Neural-network predictions for known or invented materials:

compound & space group & system & method & ionization energy [eV] \\
\hline
BaNa$_2$SiTe$_4$ (101) surface & I$\bar{4}$2m, tetragonal & - & ML-r²SCAN & 4.10 \\
Ga$_5$Si$_3$B$_3$O$_{15}$ (001) surface & P4$_2$/mnm, tetragonal & - & ML-r²SCAN & 5.98 \\
calcium zinc oxysulfide (10$\bar{1}$0) surface & P6$_3$mc, hexagonal & - & ML-r²SCAN & 5.44 \\
RbTaWPSe$_6$ (0001) surface & P$\bar{6}$, hexagonal & - & ML-r2SCAN+rVV10 & 3.47 \\
CeThO4 & P63mc & (10-10) surface & ML-r2SCAN+rVV10 & 5.93 \\
Al$_2$Si$_7$C$_7$N$_2$ (10$\bar{1}$2) surface & P3m1, trigonal & - & ML-r²SCAN & 5.00 \\
K$_3$Ag$_3$Bi$_2$ (0001) surface & R$\bar{3}$m, rhombohedral & - & ML-r2SCAN+rVV10 & 3.08 \\
Pt3Se2S8 & P-3m1 & (0001) surface & ML-r2SCAN+rVV10 & 5.95 \\
Cs$_3$Ga$_{13}$As$_{10}$ (10$\bar{1}$4) surface & R$\bar{3}$, rhombohedral & - & ML-r2SCAN+rVV10 & 3.48 \\
Zn2BeTe3 & P21 & (001) surface & ML-r2SCAN+rVV10 & 5.51 \\
Ca$_2$Al$_3$O$_5$(OH)$_3$ (010) surface & Cmce, orthorhombic & - & ML-r²SCAN & 5.73 \\
Cu$_4$O$_3$(O$_2$) & C2, monoclinic & (11$\bar{1}$)-oriented surface & ML-r2SCAN+U+rVV10 & 6.35 \\